Estimates, from a fitted model

For each compound: ML-estimated formation enthalpy [eV/atom]; ML-estimated melting temperature [K]
Cu1 O6 Re2: -1.43 1600
Eu5 Ir4: -0.47 1400
As2 Cs1 F10 Ho1 O2: -2.84 760
Bi2 Ru1: 0.08 1000
H1 N1 O3: -0.43 290
H3 Li1 Mg1: -0.32 860
O2 Rb2 Sr1: -1.94 1300
NaBrO4: -0.42 490